Note: every value here is a machine-learned estimate of the named method's result; none was calculated or measured. Some random noise has been added.

Note on the Na_i defect at the buried interface of amorphous Mg0.8Al0.2O1.1-covered Si(100) (remark: an idealized interface; a learned potential made the glass): bulk-to-interface segregation energy with surrogate r2SCAN meta-GGA is -3.31 eV.
In this work, the E_bind for neutral pair from neutral constituents (energy cost of separating the pair) for the (Cu_Ge + Ti_Ge) complex in α-germanium at the surrogate HSE06 hybrid DFT level is 1.0 eV.
Next is interstitial Co at the SiGe(100) face beneath a layer of CaSi (remark: an idealized interface), where surrogate r2SCAN meta-GGA puts the bulk-to-interface segregation energy at -1.1 eV.
The surrogate HSE06 hybrid DFT data give the binding energy E_b (neutral pair from neutral constituents, positive if bound) for As on the Te site neighboring Al on the Zn site in zinc-blende ZnTe as 2.3 eV.
Within surrogate r2SCAN meta-GGA, the interfacial segregation energy for an interface between amorphous Zr0.9Y0.1O1.95 and Si(100) containing an interstitial Cu atom (remark: an idealized interface; a learned potential made the glass) comes to about -0.6 eV.
For the gold-cobalt pair (Au$_\text{i}$–Co$_\text{Al}$) in alpha-Al$_2$O$_3$, surrogate HSE06 hybrid DFT gives the binding energy E$_b$ (neutral defects, positive means attraction) as 1.2 eV.
Note on Li$_\text{Al}$–P$_\text{O}$ in alpha-Al$_2$O$_3$ (R-3c): pairing energy (positive = bound) for neutral defects with surrogate HSE06 hybrid DFT is 2.9 eV.
Going by surrogate HSE06 hybrid DFT, the binding energy (neutral pair from neutral constituents, positive if bound) for C_Ge–O_i in diamond-cubic Ge (Fd-3m) should be 0.51 eV.
At the surrogate HSE06 hybrid DFT level, the E_bind for neutral pair from neutral constituents (isolated defects minus complex) for Ca on N's site next to Ta on Si's site in Si2N2O (Cmc21) is about 4.4 eV.
